Sc6GaGePd in P-62m, (10-10) surface by ML-DFT-r2SCAN => work function 3.3 eV